compound & symmetry & system & method & formation energy [eV] \\
\hline
La₄In₃Ga & P4/mmm, tetragonal & neutral La vacancy, La-rich conditions & ML-r2SCAN meta-GGA & 1.91 \\